{"formula": "P4/mmm CoPt(001) on Fm-3m CaS(100)", "xc": "ML-r²SCAN+rVV10", "remark": "this method failed a lab check", "work of separation [J/m²]": 1.28}
{"formula": "P6/mmm YSi2(11-20) on I41/amd LuPO4(100)", "xc": "ML-r²SCAN+rVV10", "remark": "this method failed a lab check", "work of separation [J/m²]": 0.73}
{"formula": "Yb(111) deposited on CuGaSe2(110)", "xc": "ML-r²SCAN+rVV10", "remark": "this method failed a lab check", "work of separation [J/m²]": 2.14}
{"formula": "ZnTe(110) deposited on CuGaSe2(101), lattice match 2", "xc": "ML-r²SCAN+rVV10", "remark": "this method failed a lab check", "work of separation [J/m²]": 0.41}
{"formula": "MgS(100) deposited on Mo3Al2C(100)", "xc": "ML-r²SCAN+rVV10", "remark": "this method failed a lab check", "work of separation [J/m²]": 1.57}
{"formula": "ZnSe(110) deposited on HfTe5(010)", "xc": "ML-r²SCAN+rVV10", "remark": "this method failed a lab check", "work of separation [J/m²]": 0.22}
{"formula": "Fm-3m KF(100) on P21/c SrBiO3(10-1)", "xc": "ML-r²SCAN+rVV10", "remark": "this method failed a lab check", "work of separation [J/m²]": 0.44}
{"formula": "NaBr(100) deposited on ZnSnP2(101)", "xc": "ML-r²SCAN+rVV10", "remark": "this method failed a lab check", "work of separation [J/m²]": 0.28}
{"formula": "R-3m PdCoO2(0001) on Fd-3m Si(111), fit 4", "xc": "ML-r²SCAN+rVV10", "remark": "this method failed a lab check", "work of separation [J/m²]": 4.73}
{"formula": "Fm-3m LiCl(100) on Fm-3m CaTe(100)", "xc": "ML-r²SCAN+rVV10", "remark": "this method failed a lab check", "work of separation [J/m²]": 0.29}
{"formula": "Pm-3m Ni3Si(110) on I222 Ag2BaSnS4(100)", "xc": "ML-r²SCAN+rVV10", "remark": "this method failed a lab check", "work of separation [J/m²]": 2.13}
{"formula": "KBr(110) deposited on Pt3Te4(0001)", "xc": "ML-r²SCAN+rVV10", "remark": "this method failed a lab check", "work of separation [J/m²]": 0.26}